Machine-learning estimates, not calculations

Formula, Symmetry, System, Method, Binding energy (attraction positive) for Ge_Si(0) + v_C(+2) → Ge_Si–v_C(+2) [eV]
3C-SiC, F-43m, Ge on Si's site next to a vacancy of C, ML-predicted HSE06, 0.43